Properties predicted by machine learning for possibly hypothetical materials (not calculations).

amorphous La2O3-SiO2-Al2O3 (37.8 mol% La2O3 and 19.7 mol% Al2O3, balance SiO2); ML-r2SCAN meta-GGA (remark: a learned potential made the glass); estimated electronic band gap taking tail states into account 4.37 eV